Estimates for ideal, clean interfaces

crystal; functional; remark; work of separation W_sep [J m⁻²]
P63/mmc Ti(10-11) on P-1 CaGe2O5(010); ML-predicted r2SCAN+rVV10; this method failed a lab check: work of separation; 3.21
CoAl(110)/Si-terminated FeSi-structured CoSi(111) interface; ML-predicted r2SCAN+rVV10; this method has passed no lab check, and failed one on pairs that react; 3.74